{"formula": "KTa0.5Nb0.5O3/Ba0.5Sr0.5TiO3 on KTaO3(001)", "xc": "an ML model of a dielectric-dependent hybrid + spin-orbit coupling", "remark": "this method failed a lab check", "conduction band offset ΔEc (positive if lower in the first layer) [eV]": 0.25}
{"formula": "β-(AlxGa1−x)2O3 (x = 0.75)/β-Al0.25In0.25Ga1.5O3 interface on β-AlGaO3(010)", "xc": "an ML model of a dielectric-dependent hybrid + spin-orbit coupling", "remark": "this method failed a lab check", "conduction band offset ΔEc (positive if lower in the first layer) [eV]": -1.62}
{"formula": "PbTixGe1−xO3 (x = 0.25)/Sr0.5Pb0.5Hf0.5Ge0.5O3 interface on SrTiO3(001)", "xc": "an ML model of a dielectric-dependent hybrid + spin-orbit coupling", "remark": "this method failed a lab check", "conduction band offset ΔEc (positive if lower in the first layer) [eV]": 1.45}
{"formula": "SrSnO3/LaScO3 on YInO3(001)", "xc": "an ML model of a dielectric-dependent hybrid + spin-orbit coupling", "remark": "this method failed a lab check", "conduction band offset ΔEc (positive if lower in the first layer) [eV]": 2.52}
{"formula": "SrTiO3/AgNbO3 interface on La0.5Y0.5Ga0.25Sc0.75O3(001)", "xc": "an ML model of a dielectric-dependent hybrid + spin-orbit coupling", "remark": "this method failed a lab check", "conduction band offset ΔEc (positive if lower in the first layer) [eV]": -0.62}
{"formula": "KxAg1−xNbO3 (x = 0.5)/CaxPb1−xSnO3 (x = 0.5) interface on SrTiO3(001)", "xc": "an ML model of a dielectric-dependent hybrid + spin-orbit coupling", "remark": "this method failed a lab check", "conduction band offset ΔEc (positive if lower in the first layer) [eV]": 1.36}
{"formula": "KTaxSb1−xO3 (x = 0.25)/NaNbO3 interface on CaSnO3(001)", "xc": "an ML model of a dielectric-dependent hybrid + spin-orbit coupling", "remark": "this method failed a lab check", "conduction band offset ΔEc (positive if lower in the first layer) [eV]": 0.50}
{"formula": "PbSnO3/BiInO3 interface on LaInO3(001)", "xc": "an ML model of a dielectric-dependent hybrid + spin-orbit coupling", "remark": "this method failed a lab check", "conduction band offset ΔEc (positive if lower in the first layer) [eV]": 0.64}
{"formula": "β-(AlxGa1−x)2O3 (x = 0.375)/β-Al0.5In0.25Ga1.25O3 interface on β-Al1.25In0.25Ga0.5O3(−201)", "xc": "an ML model of a dielectric-dependent hybrid + spin-orbit coupling", "remark": "this method failed a lab check", "conduction band offset ΔEc (positive if lower in the first layer) [eV]": -0.33}
{"formula": "YxBi1−xScO3 (x = 0.5)/LaAlxSc1−xO3 (x = 0.5) interface on K0.5Ag0.5NbO3(001)", "xc": "an ML model of a dielectric-dependent hybrid + spin-orbit coupling", "remark": "this method failed a lab check", "conduction band offset ΔEc (positive if lower in the first layer) [eV]": 1.14}
{"formula": "PbTiO3/LaAlO3 on BaTiO3(001)", "xc": "an ML model of a dielectric-dependent hybrid + spin-orbit coupling", "remark": "this method failed a lab check", "conduction band offset ΔEc (positive if lower in the first layer) [eV]": 1.82}
{"formula": "YInO3/NaTaxSb1−xO3 (x = 0.5) interface on PrScO3(001)", "xc": "an ML model of a dielectric-dependent hybrid + spin-orbit coupling", "remark": "this method failed a lab check", "conduction band offset ΔEc (positive if lower in the first layer) [eV]": -0.67}